Learned estimates of DFT results for materials that may not exist (not calculations):

[ML-DFT (r2SCAN)] monoclinic Ga3Si2BiO10 (space group P2_1/c): direction-averaged coefficient of linear thermal expansion (CLTE) at 300 K = 4.7 ppm/°C
[ML-r²SCAN, quasi-harmonic to first order] cubic Mo3Cr intermetallic (space group Pm-3n): r²SCAN orientation-averaged coefficient of linear thermal expansion at 300 K = 5.5 ppm/°C
[ML-r²SCAN+rVV10] orthorhombic Zn2GaAsS2 (space group Cmc2_1): direction-averaged coefficient of linear thermal expansion (CLTE) at 300 K = 7.1 ppm/°C
[ML-r²SCAN+rVV10, quasi-harmonic to first order] monoclinic Li8Ba3Ca3Si4N12 (space group C2): r²SCAN orientation-averaged coefficient of linear thermal expansion at 300 K = 12.1 ppm/°C
[ML-r²SCAN+rVV10, quasi-harmonic to first order] orthorhombic PICl2 (space group Pnma): r²SCAN orientation-averaged coefficient of linear thermal expansion at 300 K = 36.1 ppm/°C
[ML-r²SCAN+rVV10, quasi-harmonic to first order] rhombohedral lithium holmium sulfide LiHoS2 (space group R-3m): r²SCAN orientation-averaged coefficient of linear thermal expansion at 300 K = 20.9 ppm/°C
[ML-r²SCAN+rVV10] cubic scandium aluminum gallium arsenide Sc24AlGa7As32 (space group P-43m): direction-averaged coefficient of linear thermal expansion (CLTE) at 300 K = 7.8 ppm/°C
[ML-r²SCAN, quasi-harmonic to first order] hexagonal Nb2Fe5Ni7W2 intermetallic (space group P6_3/mmc): r²SCAN orientation-averaged coefficient of linear thermal expansion at 300 K = 8.7 ppm/°C
[ML-DFT (r2SCAN)] cubic TiAu3 intermetallic (space group Pm-3m): direction-averaged coefficient of linear thermal expansion (CLTE) at 300 K = 14.6 ppm/°C
[ML-r²SCAN, quasi-harmonic to first order] ScRuSi (space group P-62m): r²SCAN orientation-averaged coefficient of linear thermal expansion at 300 K = 7.8 ppm/°C
[ML-DFT (r2SCAN)] Th(HPO3)2 (space group P-3m1): direction-averaged coefficient of linear thermal expansion (CLTE) at 300 K = 10.1 ppm/°C
[ML-r²SCAN, quasi-harmonic to first order] tetragonal yttrium ruthenium antimonide YRuSb2 (space group P4/nmm): r²SCAN orientation-averaged coefficient of linear thermal expansion at 300 K = 12.3 ppm/°C
[ML-DFT (r2SCAN)] orthorhombic Ti4GeSi7 (space group I2_12_12_1): direction-averaged coefficient of linear thermal expansion (CLTE) at 300 K = 9.9 ppm/°C
[ML-r²SCAN, quasi-harmonic to first order] orthorhombic cobalt iron copper germanide CoFeCuGe2 (space group Pmma): r²SCAN orientation-averaged coefficient of linear thermal expansion at 300 K = 13.0 ppm/°C
[ML-r²SCAN+rVV10, quasi-harmonic to first order] hexagonal Sc2SiSn (space group P6_3/mmc): r²SCAN orientation-averaged coefficient of linear thermal expansion at 300 K = 11.0 ppm/°C
[ML-DFT (r2SCAN)] orthorhombic LiAg7Cr8Hf8S32 (space group Fmm2): direction-averaged coefficient of linear thermal expansion (CLTE) at 300 K = 8.7 ppm/°C
[ML-r²SCAN, quasi-harmonic to first order] orthorhombic yttrium arsenide Y5As3 (space group Pnma): r²SCAN orientation-averaged coefficient of linear thermal expansion at 300 K = 11.2 ppm/°C
[ML-DFT (r2SCAN)] monoclinic sodium tantalum nitride Na2Ta5N8 (space group P2/m): direction-averaged coefficient of linear thermal expansion (CLTE) at 300 K = 9.4 ppm/°C
[ML-r²SCAN, quasi-harmonic to first order] RuFeC2 (space group P4/nmm): r²SCAN orientation-averaged coefficient of linear thermal expansion at 300 K = 7.1 ppm/°C
[ML-r²SCAN, quasi-harmonic to first order] hexagonal sodium strontium antimonide NaSrSb (space group P-62m): r²SCAN orientation-averaged coefficient of linear thermal expansion at 300 K = 18.3 ppm/°C
[ML-DFT (r2SCAN)] monoclinic calcium niobium tin oxide Ca2Nb2Sn9O23 (space group P2_1/c): direction-averaged coefficient of linear thermal expansion (CLTE) at 300 K = 6.0 ppm/°C
[ML-r²SCAN, quasi-harmonic to first order] hexagonal Na3Pd2Be13 intermetallic (space group P-6m2): r²SCAN orientation-averaged coefficient of linear thermal expansion at 300 K = 14.6 ppm/°C
[ML-r²SCAN, quasi-harmonic to first order] TlSnF7 (space group P21/c): r²SCAN orientation-averaged coefficient of linear thermal expansion at 300 K = 18.6 ppm/°C
[ML-r²SCAN, quasi-harmonic to first order] triclinic C3H7N2NaO5 (space group P-1): r²SCAN orientation-averaged coefficient of linear thermal expansion at 300 K = 25.7 ppm/°C